formula & functional & result \\
\hline
YPd3 on AlAs (001) & ML-DFT-r2SCAN & interfacial energy 0.35 J/m² \\
Fm-3m LiI(100) on F-43m GaAs(110) & ML-r2SCAN+rVV10 with HSE06 band edges & valence band lineup (LiI measured from GaAs) -1.48 eV \\